{"formula": "amorphous Ge4S65Si22Te9", "xc": "ML-r2SCAN with HSE06's shift", "remark": "a learned potential made the glass; this method failed a lab check", "estimated Tauc gap energy ET [eV]": 1.9}
{"formula": "cubic ScN(100)/cubic Au(111) junction", "xc": "ML-r2SCAN+rVV10", "remark": "this method failed a lab check", "interfacial work of separation [J/m2]": 1.3}